Estimated by a model fitted to DFT

ML-HSE06 gives an extra Ni atom between lattice sites directly beside one Al atom in place of a host Ti atom in rutile TiO2 (remark: shallow levels aren't counted) a 0/-1 thermodynamic level (from VBM) of 2.85 eV.
ML-estimated HSE06 gives the first-neighbour pair formed by the F-on-O substitution and the Cr interstitial in low quartz (SiO2) a binding energy for E_F pinned at the valence band's top of -1.79 eV.
surrogate HSE06 gives one Te atom in place of a host O atom with Li at a site normally held by Ge as its nearest neighbour in rutile GeO2 a neutral-state association energy of 4.79 eV.
surrogate r2SCAN predicts that Cu(i) [+2] in rock-salt MgO has a diffusion barrier of 0.68 eV.
surrogate HSE06 gives Mn substituting for Al next to a P atom occupying a N site in wurtzite AlN a stabilization energy of the pair in Mn_Al(-1) + P_N(0) → Mn_Al–P_N(-1) of 0.28 eV.
ML-estimated r2SCAN predicts that sulfur migration by the interstitial mechanism in SiGe in F-43m (ordered zinc-blende, charge +1) has an energy barrier for diffusion (excluding formation) of 1.4 eV.
ML-HSE06 gives a complex of substitutional La on the Ga site and the Ti-on-Ga substitution at nearest-neighbour separation in beta-Ga2O3 in C2/m (remark: shallow levels aren't counted) a +1/0 level relative to the VBM of 3.67 eV.
surrogate HSE06 predicts that a complex of O at a S site and S on the Mo site in bulk 2H-MoS2 has a binding energy of the -1 complex of 0.37 eV.